Predictions of a model fitted to DFT

[ML-DFT (r2SCAN)] amorphous SiO2/HfO2 with a mixed-oxide dipole layer (50% Be, 50% Ce, 3.6×10¹⁴ cations/cm²) (remark: a learned potential made the glass; this method failed a lab check; the HfO2 is largely crystalline): threshold voltage shift ΔVth = -0.318 V
[ML-HSE06 on a learned potential's paths] calcium telluride CaTe (No. 225), diffusion of interstitial Te, path: the easiest: diffusion barrier = 0.10 eV